Estimated by a model fitted to DFT

crystal & symmetry & system & theory & remark & result \\
\hline
α-GaN & - & nearest-neighbor pair of F at a N site and a C_N substitution & estimated HSE06 & shallow levels aren't counted & ε(+1/-1) above the valence band maximum 3.03 eV \\
bixbyite In2O3 & - & Mo_In-Ni_i pair & surrogate HSE06 & shallow levels aren't counted & E(+1/0) − E_VBM 2.58 eV \\
baddeleyite (ZrO2) & - & nearest-neighbor pair of titanium at a zirconium site and a Nb_Zr substitution & ML-estimated HSE06 & - & pair binding energy at total charge 0 0.28 eV \\
4H-SiC & - & As occupying one C site paired with a single B atom replacing Si at nearest-neighbour distance & ML-HSE06 & - & binding energy of the complex formed via As_C(+1) + B_Si(-1) → As_C–B_Si(0) 1.58 eV \\
cubic diamond (C) & - & Li_i-Ni_i pair & surrogate HSE06 & - & binding energy for Li_i(+1) + Ni_i(+1) → Li_i–Ni_i(+2) -0.71 eV \\
rock-salt MgO & - & C substituting for Mg and the Cd_Mg substitutional defect side by side & ML-predicted HSE06 & - & fixed-charge binding energy for C_Mg(0) + Cd_Mg(0) → C_Mg–Cd_Mg(0) 0.68 eV \\
zinc-blende GaP & - & one Be atom in place of a host Ga atom as a nearest neighbour of an empty Ga lattice site & ML-HSE06 & shallow levels aren't counted & -1/-2 level, VBM-referenced 0.81 eV \\
α-Al2O3 & R-3c & Al_O-B_Al complex & ML-predicted HSE06 & - & E_B (neutral) 2.33 eV \\
monoclinic HfO2 & - & Si on O's site next to interstitial Ni & ML-predicted HSE06 & shallow levels aren't counted & ε(+1/0) referenced to the valence band edge 3.01 eV \\
CaF2 & Fm-3m & In_Ca substitution next to P replacing a F atom & ML-estimated HSE06 & shallow levels aren't counted & ε(+1/0) referenced to the valence band edge 4.27 eV \\
zinc-blende ZnSe & - & substitutional B on the Zn sublattice next to a K interstitial & ML-estimated HSE06 & - & defect-pair binding energy for B_Zn(-1) + K_i(+1) → B_Zn–K_i(0) 0.72 eV \\
quartz (SiO2) & P3221 & Sb replacing a Si atom beside K at a Si site & ML-estimated HSE06 & - & binding energy for K_Si(-1) + Sb_Si(+1) → K_Si–Sb_Si(0) 1.9 eV \\
2H-WSe2 & P63/mmc & F_i-H_i complex & surrogate HSE06 & - & binding energy in the neutral charge state 1.93 eV \\
zinc-blende GaAs & - & complex of O replacing an As atom and interstitial Cu & ML-estimated HSE06 & - & binding energy (positive if they attract) (Fermi level at the conduction band's bottom) 1.06 eV \\
WS2 & P63/mmc & Ca migration by the interstitial mechanism, bulk 2H, charge +2 & ML-estimated r2SCAN & - & rate-limiting migration barrier 1.47 eV \\
Hf0.5Zr0.5O2 in hafnia's polar orthorhombic form, with Hf and Zr in alternate (001) planes & - & V_Hf defect with As at a site normally held by Hf as its nearest neighbour & ML-predicted HSE06 & - & complex binding energy, As_Hf(-1) + v_Hf(-4) → As_Hf–v_Hf(-5) 0 eV \\